compound  symmetry  system  method  remark  result
Hf2Zr3In3  Pmmm  -  ML-r²SCAN  -  small-sphere absorption in water over the 700–1350 nm range 5.02 μm²/μm³
Ca2 Sn1 Zn1  Fm-3m  -  ML-r²SCAN  -  reflectance dip wavelength 538 nm
Y3Ir7B4  C2/m  -  ML-r²SCAN  -  solar-weighted absorptance of an optically thick sample 46.1 %
Ga1 Ir1 Ni1 Ti1  I-4m2  -  ML-r²SCAN  -  R at λ = 633 nm 54.5 %
As2 Cu1 Pd8  P6_3/mmc  -  ML-r²SCAN  -  product of resistivity and electron mean free path along the most favourable axis 14.0 ×10⁻¹⁶ Ω m²
Au3 K1 S1 Se1 (0001) surface  P3m1  from the bulk band edges  ML-r²SCAN+rVV10  -  electron affinity (EA) 2.68 eV
F6 Hf1 Pb1  P-1  -  ML-r²SCAN+U  -  density-of-states mass of conduction electrons 1.68 m_e
Cs1 P1 Rb2 S4  I-42m  -  ML-HSE06  -  predicted band gap in the presence of spin-orbit coupling 3.86 eV
Mg2O3  P21/c  -  ML-r²SCAN+U shifted to the HSE06 gap  -  optical absorption coefficient for vertical transitions at a wavelength of 589 nm 0.0 per μm
Au1 Co2 In1  I4/mmm  -  ML-r²SCAN  -  elastic stiffness C13 118 GPa
B1 Ca3 N3  P4/mmm  C on the N site  ML-r²SCAN with HSE06 band edges  further charges may be stable  (0/−1) defect level below the bottom of the conduction band 1.01 eV
Ca2 Mg3 Sn4  P2_1/c  -  ML-r²SCAN  -  DOS at the Fermi level 0.364 per eV per atom